Neural-network predictions for real and hypothetical materials:

When Zn<sub>2</sub>AgMo(102) (P4/mmm, #123) is calculated with ML-r2SCAN, the electron work function is 4.52 eV.
When AlCo(221) (Pm-3m, #221) is calculated with ML-r2SCAN, the electron work function is 4.50 eV.
When TcV<sub>2</sub>Ti(114) (Immm, #71) is calculated with ML-r²SCAN+rVV10, the electron work function is 3.94 eV.
When YScP(101) (Pnma, #62) is calculated with ML-LDA, the electron work function is 3.35 eV.
We ran ML-r2SCAN on the (11-21) surface of Hf2TiN3 (P63mc) and found that its electron work function is 3.12 eV.
When the (01-12) surface of Ti2ZnGaPd2Pt4 (P-3m1) is calculated with ML-PBEsol, the electron work function is 4.73 eV.
When the (30-31) surface of BaNi3Zn2 (P6/mmm) is calculated with ML-r²SCAN+rVV10, the electron work function is 3.19 eV.
When PdCoTi<sub>4</sub>(100) (P4/mmm, #123) is calculated with ML-r2SCAN, the electron work function is 3.53 eV.